Values estimated by a neural network for materials that may not exist (not simulated directly)

With ML-r2SCAN with HSE06 band edges, we obtain for interstitial H in Tb$_{3}$ONSe$_{2}$ in No. 12 (in the growth that favours it most) (remark: further charges may be stable) a defect formation energy E^f for a mid-gap Fermi level of 0.49 eV.
With ML-r2SCAN with HSE06 band edges, we obtain for interstitial H in orthorhombic antiperovskite Ca$_{3}$SiO in No. 62 (in the growth that favours it most) (remark: further charges may be stable) a defect formation energy E^f for a mid-gap Fermi level of 1.06 eV.
With ML-r2SCAN with HSE06 band edges, we obtain for Dy substituting for Ba in Ba$_{3}$BO$_{3}$As in No. 194 (in the growth that favours it most) (remark: further charges may be stable) a defect formation energy E^f for a mid-gap Fermi level of 0.83 eV.
Calculations on Hf on Zr's site in K2ZrTeS2 in Cmcm (in the growth that favours it most) with ML-r2SCAN+rVV10 with HSE06 band edges (remark: further charges may be stable) yield a defect formation energy E^f for a mid-gap Fermi level of -0.02 eV.
Calculations on antisite Mg on the Ca sublattice in MgCaP$_{2}$O$_{7}$ in No. 2 (in the growth that favours it most) with ML-r2SCAN with HSE06 band edges (remark: further charges may be stable) yield a defect formation energy E^f for a mid-gap Fermi level of 0.44 eV.
With ML-r2SCAN+rVV10 with HSE06 band edges, we obtain for Mg on Zn's site in KMgVZnSe4 in Pmm2 (in the growth that favours it most) (remark: further charges may be stable) a defect formation energy E^f for a mid-gap Fermi level of 0.11 eV.
With ML-r2SCAN with HSE06 band edges, we obtain for S substituting for F in Zn$_{2}$K$_{3}$F$_{7}$ in No. 139 (in the growth that favours it most) (remark: further charges may be stable) a defect formation energy E^f for a mid-gap Fermi level of 2.38 eV.
Calculations on Li substituting for Mg in ordered Mg$_{0.5}$Cd$_{0.5}$GeP$_{2}$ in No. 82 with an ML model of the study of a defect (r2SCAN, against HSE06's band edges, with one trapped carrier's self-interaction removed) (remark: further charges may be stable) yield an E$_{form}$ (mid-gap Fermi level, growth conditions favoring the defect) of 0.40 eV.